Surrogate-model predictions

Within ML-estimated r2SCAN+rVV10, ZrS(001) (P4/nmm) on AlNbO₄(001) (C2/m) (remark: this method failed a lab check: work of separation) is found to have a work of interfacial separation of 0.47 J/m^2.

Within ML-estimated r2SCAN+rVV10, FeSn(0001) (P6/mmm) on Mg(0001) (P6₃/mmc) is found to have a work of interfacial separation of 2.23 J/m^2.

Within ML-estimated r2SCAN+rVV10, HfB₂(10-11) (P6/mmm) on YPt₂(110) (Fd-3m) is found to have a work of interfacial separation of 3.45 J/m^2.

Within ML-estimated r2SCAN+rVV10, Zr₂Si(001) (I4/mcm) on PtGe₂(010) (Pnnm) is found to have a work of interfacial separation of 3.36 J/m^2.

YGe₃(010) (Cmcm) on CuGaO₂(01-12) (R-3m) was studied in ML-estimated r2SCAN+rVV10 (remark: this method failed a lab check: work of separation), where its work of interfacial separation equals 1.6 J/m^2.

Within ML-estimated r2SCAN+rVV10, ZrH₂(101) (I4/mmm) on V₃B₄(001) (Immm) is found to have a work of interfacial separation of 3.73 J/m^2.

Within ML-estimated r2SCAN+rVV10, Pnma LaFeO3(100) on Pnma SrTa2O6(100) is found to have a work of interfacial separation of 2.62 J/m^2.

Pm-3m BaNbO3(100) on P6/mmm LaZn5(10-10) was studied in ML-estimated r2SCAN+rVV10, where its work of interfacial separation equals 2.29 J/m^2.

Within ML-estimated r2SCAN+rVV10, Zr₅Ge₃(0001) (P6₃/mcm) on PbI₂(0001) (P6₃mc) (remark: this method failed a lab check: work of separation) is found to have a work of interfacial separation of 1.55 J/m^2.

ZrGe(010) (Pnma) on Cs₂PtC₂(10-10) (P-3m1) was studied in ML-estimated r2SCAN+rVV10 (remark: this method failed a lab check: work of separation), where its work of interfacial separation equals 0.53 J/m^2.

Within ML-estimated r2SCAN+rVV10, Cu₆Sn₅(001) (C2/c) on MgS(100) (Fm-3m) (remark: this method failed a lab check: work of separation) is found to have a work of interfacial separation of 0.64 J/m^2.

YIr₂(110) (Fd-3m) on ZrO₂(110) (Fm-3m) was studied in ML-estimated r2SCAN+rVV10 (remark: this method failed a lab check: work of separation), where its work of interfacial separation equals 2.34 J/m^2.